Formula, Space group, System, Method, Result
AgScTiSe4, Imma, at 300 K, ML-r²SCAN+rVV10, percentage of lattice thermal conductivity from wave-like tunnelling 15
AlAuGd, "P-62m, hexagonal", -, ML-r2SCAN, wavelength of the reflectance dip 459 nm